Surrogate-model predictions for materials that may not exist.

We ran ML-r2SCAN meta-GGA on In5Cu2Mg (space group Immm, no. 71) and found that its transverse speed of sound is 1.57 km s⁻¹.